- Ba₄Ra₂Sb₂Te₃ (space group Pmmm, #47): ML-r2SCAN+rVV10 E_coh per atom 4.00 eV/atom
- Y₆Si₁₉MoRu₉W₁₉ (space group P3̄, #147): ML-r²SCAN E_coh per atom 6.59 eV/atom
- La₅Al₂Zn₂Ag₉ (space group P6₃mc, #186): ML-r²SCAN E_coh per atom 3.43 eV/atom
- In2W6N9 (space group P-62m): ML-r²SCAN E_coh per atom 6.11 eV/atom
- trisodium phosphate (Na₃PO₄) (space group Pmn2₁, #31): ML-r²SCAN E_coh per atom 4.59 eV/atom
- Y2Mg3Ga8Ni4 (space group P2): ML-r²SCAN E_coh per atom 3.66 eV/atom
- Y₂Ir₂Zn (space group C2/c, #15): ML-r²SCAN E_coh per atom 5.62 eV/atom
- KLiAl3SbTe4 (space group Imm2): ML-r2SCAN+rVV10 E_coh per atom 3.38 eV/atom
- TaTi₆AlN₆ (space group Cm, #8): ML-r²SCAN E_coh per atom 6.54 eV/atom
- RhZrS4 (space group Pmn21): ML-r2SCAN+rVV10 E_coh per atom 5.11 eV/atom
- Zr16Co4Zn5N15 (space group P3m1): ML-r²SCAN E_coh per atom 6.12 eV/atom
- Ta5Ti5Ga3Rh2O30 (space group P-1): ML-r²SCAN E_coh per atom 6.49 eV/atom
- K3Bi3PuS8 (space group R-3m): ML-r2SCAN+rVV10 E_coh per atom 3.72 eV/atom
- Mn₂TaGe (space group P4/mmm, #123): ML-r²SCAN E_coh per atom 4.73 eV/atom
- Zr5GaAg3Rh (space group P2/c): ML-r²SCAN E_coh per atom 4.83 eV/atom
- HgAl₂Te₄ (space group P4̄2m, #111): ML-r2SCAN+rVV10 E_coh per atom 3.01 eV/atom
- PuI4 (space group Pbca): ML-r2SCAN+rVV10 E_coh per atom 3.02 eV/atom
- Li₄PbInGe₂ (space group I4̄, #82): ML-r2SCAN+rVV10 E_coh per atom 2.78 eV/atom
- Li₂Ca₂AlZn₂GaO₈ (space group I4̄, #82): ML-r²SCAN E_coh per atom 4.92 eV/atom
- Np₄As₂NiN (space group P3̄m1, #164): ML-r²SCAN E_coh per atom 5.24 eV/atom
- ThBaPN (space group P2₁, #4): ML-r²SCAN E_coh per atom 5.51 eV/atom
- CaMnRhPt (space group F4̄3m, #216): ML-r²SCAN E_coh per atom 4.62 eV/atom
- YZr2Sc3Ta3 (space group Pca21): ML-r²SCAN E_coh per atom 5.59 eV/atom
- ReVAg4 (space group P4/mmm): ML-r²SCAN E_coh per atom 3.81 eV/atom
- Cs₂Tl₂Sb₂I (space group P6̄m2, #187): ML-r2SCAN+rVV10 E_coh per atom 2.55 eV/atom
- Ca3Rh2Ga4 (space group C2/m): ML-r²SCAN E_coh per atom 3.82 eV/atom
- CaIr₆B₆ (space group Immm, #71): ML-r²SCAN E_coh per atom 6.77 eV/atom
- MgCd (space group Pm-3m): ML-r2SCAN+rVV10 E_coh per atom 1.70 eV/atom
- Ba₃CuGe₂S₃O₃ (space group Pnma, #62): ML-r²SCAN E_coh per atom 4.83 eV/atom
- Cs2MnNiF14 (space group R3): ML-r2SCAN+rVV10 E_coh per atom 3.27 eV/atom
- CsNaVF5 (space group Imma): ML-r²SCAN E_coh per atom 4.59 eV/atom
- ThCdO₂ (space group P2₁/m, #11): ML-r²SCAN E_coh per atom 5.94 eV/atom